Machine-learning estimates, not calculations

wurtzite gallium(III) nitride (P6_3mc), Mn_i-B_Ga associate | estimated HSE06 | complex binding energy (n-type limit, E_F = E_c, isolated defects minus complex) 1.07 eV
2H-tungsten disulphide, S_W-B_W associate | ML-predicted HSE06 | complex binding energy ((B_W-S_W) (q = -2) formed from B_W (q = -2) + S_W (q = 0), isolated defects minus complex) 0.35 eV
wurtzite aluminum nitride (P6_3mc), Li_i-V_N associate | ML-HSE06 | complex binding energy ((V_N-Li_i) (q = +2) formed from V_N (q = +1) + Li_i (q = +1), isolated defects minus complex) -0.17 eV
zinc-blende GaAs (F-43m), Si on As's site next to Te on As's site | surrogate HSE06 | complex binding energy (p-type limit, E_F = E_v, isolated defects minus complex) 0.28 eV
hafnia (Pca2_1), Re_Hf-Mn_Hf associate | ML-HSE06 | complex binding energy ((Mn_Hf-Re_Hf) (q = -6) formed from Mn_Hf (q = -3) + Re_Hf (q = -3), isolated defects minus complex) -0.84 eV
C (Fd-3m), vacancy of C next to interstitial Mn | ML-predicted HSE06 | complex binding energy ((V_C-Mn_i) (q = +2) formed from V_C (q = 0) + Mn_i (q = +2), isolated defects minus complex) 5.93 eV
α-Al2O3 (R-3c), Be on Al's site next to Ge on Al's site | ML-estimated HSE06 | complex binding energy ((Be_Al-Ge_Al) (q = 0) formed from Be_Al (q = -1) + Ge_Al (q = +1), isolated defects minus complex) 0.72 eV
diamond cubic silicon (Fd-3m), F_i-Hf_Si associate | ML-HSE06 | complex binding energy (neutral defects, isolated defects minus complex) 0.64 eV